formula	functional	remark	valence offset (film less substrate) [eV]
cubic SrO(100)/tetragonal AgInS2(110) junction	ML-r²SCAN+rVV10 with HSE06 band edges	-	-0.84
B1 LiF(100)/bixbyite Lu2O3(110) junction	ML-r²SCAN+rVV10 with HSE06 band edges	-	-3.60
cubic SrF2(110)/rhombohedral InGaZnO4(11-20) junction	ML-r²SCAN+rVV10 with HSE06 band edges	-	-2.87
F-43m CdS(110) on P63mc CdSe(11-20)	ML-r²SCAN+rVV10 with HSE06 band edges	-	-0.39
F-43m BP(111)B on Amm2 La4O4Se3(100)	ML-r²SCAN+rVV10 with HSE06 band edges	-	0.73
Pnma SrZrO3(010) on F-43m AgI(110)	ML-r²SCAN+rVV10 with HSE06 band edges	-	-1.77
R-3c LaAlO3(01-12) on Pm-3m CsCl(110)	ML-r²SCAN+rVV10 with HSE06 band edges	-	1.63
trigonal Mg3Sb2(10-11)/monoclinic LaTaO4(100) junction	ML-r²SCAN+rVV10 with HSE06 band edges	-	4.40
cubic ScPtSb(110)/cubic ZnS(110) junction	ML-r²SCAN+rVV10 with HSE06 band edges	-	2.27
hexagonal BN(0001)/trigonal Er2O2Se(0001) junction	ML-r²SCAN+rVV10 with HSE06 band edges	4f levels left out	-1.98
P-3m1 MgI2(0001) on R-3 MgTiO3(0001)	ML-r²SCAN+rVV10 with HSE06 band edges	-	0.08
trigonal MgCl2(0001)/trigonal SrZn2As2(0001) junction	ML-r²SCAN+rVV10 with HSE06 band edges	-	-4.72